All values below are estimates from a machine-learned model of what the named method would give, not calculations or measurements. Some random noise has been added.

At the ML-estimated HSE06 level, the binding energy (cost of moving the two defects far apart, all species neutral) for F substituting for O and Hf occupying one Al site in adjacent positions in the α-Al2O3 lattice is 0.79 eV.
The ML-estimated HSE06 value of the binding energy (neutral pair relative to its separate neutral parts, positive if bound) for interstitial Cu captured by a single Si vacancy in SiO2 is 7.37 eV.
For the neutral-state binding energy for the product of the Pd_i defect falling into the Al vacancy in Al2O3 (R-3c), the ML-estimated HSE06 value is 11.2 eV.
For the binding energy (neutral pair relative to its separate neutral parts, positive if bound) for the N_i defect next to the Cl_O substitutional defect in SrTiO3 (I4/mcm), the ML-estimated HSE06 value is 2.7 eV.
For the first-neighbour pair formed by a single Ag interstitial and the Zn_Ti substitutional defect in TiO2 (I41/amd) (remark: all defects neutral), ML-estimated HSE06 gives the pairwise binding energy as 3.3 eV.
Applied to interstitial Au in the first coordination shell of a single S atom replacing O in SnO2, ML-estimated HSE06 gives the neutral-state binding energy as 1.0 eV.
For Al occupying one Si site and Nb occupying one Si site on neighbouring sites in hafnon, HfSiO4 (remark: all defects neutral), the ML-estimated HSE06 pair binding energy is 5.6 eV.
ML-estimated HSE06 | the nearest-neighbour pair of the Sb-on-Zn substitution and a single Bi atom replacing Zn in zinc-blende ZnSe | pair binding energy (energy of the isolated neutral defects minus that of the neutral pair) | 1.2 eV
We consider Pt at an interstitial site next to the Zn-on-Ti substitution in TiO2 (P42/mnm), for which the ML-estimated HSE06 association energy (energy released on pairing, with all species neutral) is 4.2 eV.
This section concerns Mo on the In sublattice as a nearest neighbour of the In vacancy in InGaAs2 (P-4m2), whose neutral-pair binding energy in ML-estimated HSE06 is 0.5 eV.
Going by ML-estimated HSE06, the defect-defect binding energy for a defect pair in monolayer WSe2 with a single Se vacancy next to one Na atom adsorbed on the sheet (remark: all defects neutral) should be 1.9 eV.
In the ML-estimated HSE06 description of SiO2 with Sc occupying one Si site sitting right next to the vanadium-on-Si substitution, the binding energy (drop in energy from two distant neutral defects to one neutral pair) is about 5.8 eV.
The defect-defect binding energy that ML-estimated HSE06 assigns to zinc-blende ZnS containing the Pd interstitial and the Co_i defect as nearest neighbours (remark: all defects neutral) is about 1.5 eV.
For the neutral-state binding energy of As occupying one O site and Ga on the Mg sublattice in adjacent positions in the rock-salt MgO lattice, ML-estimated HSE06 yields 5.1 eV.
ML-estimated HSE06 binding energy (separated minus paired, all defects neutral) for α-Al2O3 with a single H interstitial sitting right next to a single As atom replacing O: 5.0 eV.
The ML-estimated HSE06 number for the binding energy of interstitial Pd next to one As atom in place of a host C atom in SiC (P63mc) (remark: all defects neutral) is 0.91 eV.
